Formula; Method; Remark; Work of interfacial separation [J/m^2]
Fddd SrN6(001) on Fd-3m Si(100); ML-r2SCAN+rVV10; this method failed a lab check; 1.04